Estimated by a model fitted to DFT

1. diamond cubic Si [Fd-3m], Sb-on-Si substitution with a single Fe interstitial as its nearest neighbour: surrogate HSE06 pair binding energy for a Fermi level at mid-gap -0.17 eV
2. cubic O3Y2 [Ia-3, no. 206], complex formed by a vanadium interstitial and a Co interstitial: ML-hybrid DFT (HSE06) binding energy (positive if they attract) (Co_i(+3) + vanadium_i(+3) → Co_i–vanadium_i(+6)) -2.11 eV
3. m-HfO2, Se-on-O substitution with the Sn_Hf substitutional defect as its nearest neighbour: ML-predicted HSE06 binding energy (positive if they attract) (Se_O(0) + Sn_Hf(0) → Se_O–Sn_Hf(0)) 0.61 eV
4. beta-Si3N4, Sb_Si-V_Si pair: estimated HSE06 binding energy at E_F = mid-gap 2.38 eV
5. bixbyite In2O3, Be_In-Ti_In complex: ML-estimated HSE06 neutral binding energy 1.94 eV
6. wurtzite GaN, La_Ga-Se_N pair: estimated HSE06 neutral binding energy -0.12 eV
7. HfZrO4 [Pc], nearest-neighbour configuration of substitutional Cu on the Hf site and a single C atom replacing O, an ordered alloy: surrogate HSE06 defect-pair binding energy for C_O(+6) + Cu_Hf(-1) → C_O–Cu_Hf(+5) 3.12 eV
8. alpha-quartz SiO2 [P3221], 1NN complex of As on the Si sublattice with K at an interstitial site: ML-predicted HSE06 binding energy (attraction positive) for As_Si(-1) + K_i(-1) → As_Si–K_i(-2) 0.68 eV
9. rutile SnO2 [P42/mnm], Ba on the Sn site paired with a Zn atom occupying a Sn site: ML-estimated HSE06 neutral complex dissociation energy 1.86 eV
10. zinc-blende GaP [F-43m], complex of the In-on-Ga substitution and Se substituting for P at nearest-neighbour separation: ML-predicted HSE06 complex binding energy for total charge +1 0.03 eV
11. θ-Al2O3 [C2/m], Sc_Al-Sc_Al complex: ML-predicted HSE06 pair binding energy for a Fermi level at mid-gap 0.04 eV
12. wurtzite AlN, nearest-neighbour configuration of Ta at a site normally held by Al and Sc substituting for Al: estimated HSE06 binding energy evaluated at mid-gap 0.06 eV
13. anatase TiO2, nearest-neighbor pair of substitutional Na on the Ti sublattice and Mg on the Ti site: ML-predicted HSE06 Fermi-level-dependent binding energy at the conduction band's bottom -0.6 eV
14. h-BN, Li on B's site next to O on N's site: surrogate HSE06 E_B (neutral) 6.54 eV
15. hafnon (HfSiO4), nearest-neighbour pair of the Fe_Si substitutional defect and Se on the O sublattice: ML-predicted HSE06 binding energy for all-neutral constituents 1.72 eV
16. zinc-blende AlAs, complex of F at an As site and Si in place of one Al atom: surrogate HSE06 association energy for F_As(+1) + Si_Al(+1) → F_As–Si_Al(+2) 0.09 eV
17. bulk 2H-WSe2, 1NN complex of Ta substituting for W with Ta on the W sublattice: ML-HSE06 complex binding energy for total charge -1 -0.15 eV
18. Si2N2O [Cmc21], Na_i defect immediately neighbouring Ga on the O sublattice: surrogate HSE06 binding energy associated with Ga_O(+3) + Na_i(+1) → Ga_O–Na_i(+4) -1.28 eV
19. diamond (C), Be on C's site next to F on C's site: estimated HSE06 fixed-charge binding energy (q = -2) 3.62 eV
20. monoclinic gallium oxide, Zr at the Ga position complexed with interstitial vanadium: estimated HSE06 hybrid DFT binding energy E_b (isolated defects minus complex) for (Zr_Ga–vanadium_i)⁺ from Zr_Ga⁺ + vanadium_i⁰ 0.16 eV
21. quartz-type GeO2, Sc on Ge's site next to Ta on Ge's site: estimated HSE06 binding energy (positive if they attract) (Fermi level at the host's own trapped hole's level) 0.02 eV
22. B1 MgO, As on O's site next to interstitial N: ML-HSE06 pair binding energy for a Fermi level at mid-gap 1.1 eV
23. monoclinic ZrO2, Al on Zr's site next to C on Zr's site: ML-estimated HSE06 binding energy of the +3 complex 1.17 eV
24. germanium, N_i defect as a nearest neighbour of the Si_Ge substitutional defect: ML-predicted HSE06 fixed-charge binding energy for Si_Ge(0) + N_i(-1) → Si_Ge–N_i(-1) 0.54 eV
25. 4H-SiC, complex of B at a C site and Nb substituting for C: ML-HSE06 binding energy with pair and constituents neutral 2.67 eV
26. zinc-blende CdTe [F-43m], F on Te's site next to P on Te's site: ML-estimated HSE06 binding energy (positive if they attract) (F_Te(+1) + P_Te(-1) → F_Te–P_Te(0)) 0.44 eV
27. InGaZnO4 [P2/m], complex of aluminum in place of one indium atom and substitutional boron on the indium sublattice, an ordered alloy: estimated HSE06 neutral binding energy 0.08 eV
28. zinc-blende InP [F-43m], gallium in place of one phosphorus atom next to zirconium replacing an indium atom: ML-predicted HSE06 reaction energy gain for Ga_P(0) + Zr_In(+1) → Ga_P–Zr_In(+1) 0.33 eV
29. α-SnO [P4/nmm], nearest-neighbour pair of the I-on-O substitution and one Mn atom in place of a host Sn atom: estimated HSE06 neutral-state association energy 0.71 eV
30. sphalerite ZnTe, extra, interstitial F atom beside a C interstitial: estimated HSE06 binding energy for E_F pinned at the conduction band's bottom -0.42 eV
31. cubic GaAs, extra H atom between lattice sites immediately neighbouring the H_i defect: ML-HSE06 binding energy of the complex formed via H_i(-1) + H_i(+1) → H_i–H_i(0) 1.89 eV